ML-r²SCAN+rVV10 with HSE06 band edges predicts that monolayer InSe on Ag(110) (remark: this method failed a lab check) has a Schottky barrier height for electrons of 0.10 eV.
ML-r²SCAN+rVV10 with HSE06 band edges gives the Cu(111)/single-layer PdSe2 contact (remark: this method failed a lab check) a Schottky barrier height for electrons of 0.91 eV.
ML-r²SCAN+rVV10 with HSE06 band edges predicts that the ZrC(100)/single-layer SnS contact (remark: this method failed a lab check) has a Schottky barrier height for electrons of 1.19 eV.
ML-r²SCAN+rVV10 with HSE06 band edges predicts that monolayer HfS2 on Sb(01-12) (remark: this method failed a lab check) has a Schottky barrier height for electrons of 0.25 eV.
ML-r²SCAN+rVV10 with HSE06 band edges gives the Al(110)/single-layer HfSe2 contact (remark: this method failed a lab check) a Schottky barrier height for electrons of 0.20 eV.
ML-r²SCAN+rVV10 with HSE06 band edges gives monolayer WSSe (Se side down) on Al(111) (remark: this method failed a lab check) a Schottky barrier height for electrons of 0.87 eV.
ML-r²SCAN+rVV10 with HSE06 band edges gives the NbC(100)/single-layer MoSi2N4 contact (remark: this method failed a lab check) a Schottky barrier height for electrons of 0.05 eV.
ML-r²SCAN+rVV10 with HSE06 band edges gives the PdTe2/single-layer MoS2 contact (remark: this method failed a lab check) a Schottky barrier height for electrons of 0.65 eV.
ML-r²SCAN+rVV10 with HSE06 band edges gives the Mo(110)/single-layer WSe2 contact (remark: this method failed a lab check) a Schottky barrier height for electrons of 0.74 eV.
ML-r²SCAN+rVV10 with HSE06 band edges predicts that the PtTe/single-layer ZrS2 contact (remark: this method failed a lab check) has a Schottky barrier height for electrons of 0.29 eV.
ML-r²SCAN+rVV10 with HSE06 band edges predicts that monolayer antimonene on Cu(111) (remark: this method failed a lab check) has a Schottky barrier height for electrons of 0.69 eV.
ML-r²SCAN+rVV10 with HSE06 band edges gives the ZrC(100)/single-layer Bi2Te3 contact (remark: this method failed a lab check) a Schottky barrier height for electrons of -0.75 eV.
ML-r²SCAN+rVV10 with HSE06 band edges gives the AuIn2(111)/single-layer GaS contact (remark: this method failed a lab check) a Schottky barrier height for electrons of 0.60 eV.
ML-r²SCAN+rVV10 with HSE06 band edges predicts that the Sc(10-10)/single-layer h-BN contact (remark: this method failed a lab check) has a Schottky barrier height for electrons of 1.56 eV.
ML-r²SCAN+rVV10 with HSE06 band edges predicts that the Cd(10-10)/single-layer BiOCl contact (remark: this method failed a lab check) has a Schottky barrier height for electrons of -0.29 eV.
ML-r²SCAN+rVV10 with HSE06 band edges gives monolayer SnS2 on In(101) (remark: this method failed a lab check) a Schottky barrier height for electrons of 0.16 eV.